formula, space group, functional, result
6H-SiC (000-1)–MoN interface, -, ML-r2SCAN, γ_int -2.8 J/m²
La2Ni9Al16(001) surface, "Immm, No. 71", ML-r2SCAN, surface energy per unit area 1.6 J/m²